Learned estimates of DFT results

With ML-r2SCAN+U, we obtain for Li4Fe3GaO8 [P-4m2] an electron effective mass of 5.0 m₀.
Calculations on the (100) Y6Ti42Zn7GaSi8 surface [Fmm2] with ML-DFT-r2SCAN yield an E_vac − EF of 3.74 eV.